# Estimates from a network trained on simulations for possibly hypothetical materials (not calculations)

[ML-DFT-r2SCAN] AgCuZnGeTe4 (space group I-4): ε∞ = 14.1
[ML-HSE06, on the structure from r²SCAN] La2ZnSiO6 (space group P-1): HSE06 electronic dielectric constant = 3.62
[ML-r²SCAN and HSE06] Cu2GeF8 (space group C2/m): ε∞ = 2.29
[ML-DFT-r2SCAN] monoclinic double perovskite Sr2SmNbO6: ε∞ = 4.29